Zr3Bi2N2 (R-3m) was studied in ML-DFT-r2SCAN, where its shear elastic modulus equals 22.6 GPa. Within ML-DFT-r2SCAN, tetragonal ErNi4B4 (P4_2/nmc, No. 137) is found to have a shear elastic modulus of 103 GPa.